Estimated by a model fitted to DFT

Crystal	Functional	Work of separation [J/m²]
Fm-3m Pb(100) on R-3m Ti8C5(01-12)	estimated r²SCAN+rVV10	1.77
I4/mmm Bi<sub>2</sub>O<sub>2</sub>Te(101) on a P-3m1 Pr<sub>2</sub>O<sub>3</sub>(0001) substrate	estimated r²SCAN+rVV10	0.65